ML-r2SCAN+rVV10 gives CuHg₂₄Zn₇Se₃₂ (Cm) a shear modulus μ of 13.9 GPa. ML-r2SCAN+rVV10 with HSE06 band edges gives Pm-3m NbRh3(100) on Im-3 IrP3(100) (remark: this method failed a lab check) a Φ_Bn of 1.12 eV. ML-r2SCAN predicts that CdCa₂SnO (P4/mmm) has a K_0 of 60 GPa. ML-r2SCAN predicts that SrMn₃AlGa₅Cu₂ (P6̄m2) has a formation enthalpy of -0.24 eV per atom.